Formula & Symmetry & System & Theory & E$_{vac}$ − E$_{F}$ [eV] \\
\hline
YAu2In2Te & P63/mmc & (10-10) surface & ML-r²SCAN & 4.2 \\